Estimates from a network trained on simulations for possibly hypothetical materials (not calculations):

When the (001) surface of V₃Si₂Zn [P4/mmm, tetragonal] is calculated with ML-RPBE, the adsorption energy of CH3 by RPBE is 0.5 eV.

We ran ML-RPBE on the (10-11) surface of ZnCd₇As [P3m1, trigonal] and found that its adsorption energy of O by RPBE is 0.8 eV.

We ran an ML model of the study of adsorption in HSE06+D4 (starting from r2SCAN's structures) on the (11-20) surface of Co₂Ba₃O₆ [R-3c, rhombohedral] and found that its adsorption energy of H by HSE06+D4 is -1.5 eV.

We ran an ML model of the study of adsorption in HSE06 (starting from r2SCAN's structures) on the (310) surface of Al₅O₉B [Cmc2₁, orthorhombic] and found that its adsorption energy of H2O by HSE06 is -1.6 eV.

When the (100) surface of RuNb2O6 [P42/mnm] is calculated with an ML model of the study of adsorption in HSE06+D4 (starting from r2SCAN's structures), the adsorption energy of H by HSE06+D4 is -0.6 eV.

When the (100) surface of In₈Mn₁₁ [Pnma, orthorhombic] is calculated with ML-RPBE, the adsorption energy of S by RPBE is -2.2 eV.

We ran ML-BEEF-vdW, on RPBE's structures on the (211) surface of CuPd2Se4 [Fd-3m] and found that its adsorption energy of H by BEEF-vdW is 0.0 eV.

When the (10-10) surface of Rh₂Cu₁₀GaZn₁₂Pr₃ [P6₃/mmc, hexagonal] is calculated with ML-RPBE, the adsorption energy of H by RPBE is -0.4 eV.

We ran an ML model of the study of adsorption in HSE06 (starting from r2SCAN's structures) on the (21-30) surface of MoZr₇C₄N [P-62c, hexagonal] and found that its adsorption energy of O by HSE06 is -3.2 eV.

We ran an ML model of the study of adsorption in HSE06 (starting from r2SCAN's structures) on the (01-11) surface of GaPd₂Si₂ [P-3m1, trigonal] and found that its adsorption energy of O by HSE06 is -0.5 eV.

When the (0001) surface of Zn₃Si₄ [R-3m, rhombohedral] is calculated with ML-RPBE, the adsorption energy of H by RPBE is 0.2 eV.

When the (100) surface of Rh₂LaB₂N [I4/mmm, tetragonal] is calculated with ML-r2SCAN, the adsorption energy of CH3 by r2SCAN is 0.1 eV.

We ran ML-RPBE on the (10-11) surface of terbium (Tb) [P6₃/mmc, hexagonal] and found that its adsorption energy of H by RPBE is -0.9 eV.

We ran ML-RPBE on the (001) surface of BeNiCo₄Fe₂ [P4/mmm, tetragonal] and found that its adsorption energy of Cl by RPBE is -1.4 eV.

When the (102) surface of SrMg3Te4 [I-42m] is calculated with an ML model of the study of adsorption in HSE06+D4 (starting from r2SCAN+rVV10's structures), the adsorption energy of O by HSE06+D4 is 0.6 eV.

We ran ML-RPBE on the (201) surface of Au₄Cu₈TiTa₇ [P4/mbm, tetragonal] and found that its adsorption energy of COOH by RPBE is -1.8 eV.